Machine-learning estimates for known or invented materials:

crystal & theory & remark & result \\
\hline
Ti alloyed with Tl (T = 850 K) & ML-r²SCAN & - & free energy of solute segregation to grain boundaries -0.33 eV \\
Ca0.5Pb0.5HfO3/Ba0.5Ca0.5SnO3 heterojunction, (001) orientation, at the in-plane lattice constant of KTaO3 & an ML model of a dielectric-dependent hybrid + spin-orbit coupling & this method failed a lab check & conduction band offset ΔEc (positive if lower in Ca0.5Pb0.5HfO3) -1.92 eV \\